{"formula": "TmAgS2", "sg": "Pnma", "case": "(010) surface", "xc": "ML-r2SCAN", "remark": "4f levels left out", "valence band maximum below the vacuum level [eV]": 6.04}
{"formula": "monoclinic Al3S4Tl(20-1) slab", "sg": "P21/m, No. 11", "xc": "ML-r2SCAN+rVV10", "valence band maximum below the vacuum level [eV]": 5.41}